| Compound | Space group | Case | Method | Remark | Result |
|---|---|---|---|---|---|
| tetragonal Sr₂ZnN₂(001) on top of SiO₂(110) (I-42d) | - | - | ML-r2SCAN+rVV10 with HSE06 band edges | - | electron barrier from SiO₂ into Sr₂ZnN₂ -1.22 eV |
| BRu₂Xe₅F₂₂ | Fmmm | - | ML-r²SCAN | - | Curie–Weiss θ -32 K |
| Ta₁₀NbAlPd₃ | Pmma | - | ML-r²SCAN | - | interband contribution to ε2 at 1.25 eV 45.3 |
| TcSi₂₃O₄₇F | P1 | - | ML-r²SCAN | - | effective longitudinal optical phonon frequency 82.7 meV |
| ZnCN2 | R-3m | - | ML-r2SCAN+SOC | - | conduction-band spin splitting Δc 0.0 meV |
| Y₄Se₃ | C2/m | - | ML-r²SCAN | - | resistivity × MFP along the best axis 25.6 ×10⁻¹⁶ Ω m² |
| Mn₈RhPd₂ | C2/m | - | ML-r²SCAN | - | energy of the lowest plasmon mode 11.2 eV |
| Rb₃Na₂TeBi₃ | Ibca | - | ML-r2SCAN+rVV10 | - | cohesion energy 2.25 eV per atom |
| AgAsTe₂S₆ | P-1 | - | ML-r2SCAN+rVV10 | - | VB1–VB2 splitting 0.223 eV |
| LaAl₅ | P-62m | - | ML-r²SCAN | - | R at λ = 650 nm 72.6 % |
| Rb₂KNp₂O₇ | P-1 | - | ML-r2SCAN+U | - | magnetic polarization J 0.033 T |
| La₂YB₆Ru₆ | Pmm2 | - | ML-r²SCAN | - | magnetic polarization J 0.033 T |
| Ni(NH₃)₄(SON)₂ | C2/m | - | ML-r2SCAN+rVV10 | - | me* (DOS) 7.8 mₑ |
| Mo₅Zn₆Sn | Immm | - | ML-r²SCAN | - | DOS at EF with SOC 0.455 per eV per atom |
| La2AlV6SbN8 | P1 | - | ML-HSE06 | - | estimated Eg (with SOC) 0.16 eV |
| Zn₂FeRh | P-3m1 | - | ML-r²SCAN | - | Young modulus 141 GPa |
| Au₂PtAl | I-4m2 | - | ML-r²SCAN | - | density of states at the Fermi energy 0.274 per eV per atom |
| SrCN₂ | R-3m | P incorporated on the N sublattice | ML-r2SCAN with HSE06 band edges | further charges may be stable | (0/1+) level's depth below the conduction band minimum 3.57 eV |
| BaTaMo2 | P4/mmm | - | ML-r²SCAN | - | cohesion energy 5.06 eV per atom |
| Mg5Cd24SnS30 | P1 | - | ML-HSEsol | - | estimated Eg (with SOC) 1.59 eV |
| MnGa₂Te₂S₂ | I-4 | - | ML-r2SCAN+rVV10 | - | Debye temperature from the mean lattice vibrational frequency 330 K |
| AcSc₈Ni₇Pd₂ | P4/nmm | - | ML-r²SCAN | - | interband contribution to ε2 at 0.5 eV 75 |
| Y₂ScRhGa₃Al₂ | Amm2 | - | ML-r²SCAN | - | elastic stiffness constant C13 60 GPa |
| Ba₃ThS₅ | I4/mcm | - | ML-r2SCAN+rVV10 | - | elastic anisotropy (universal index) 0.34 |